ML estimates for possibly hypothetical materials (not first-principles results)

## LaYZn3Pt4 in Fm-3m
ML-r2SCAN meta-GGA results
estimated band gap with spin-orbit coupling: 0.00 eV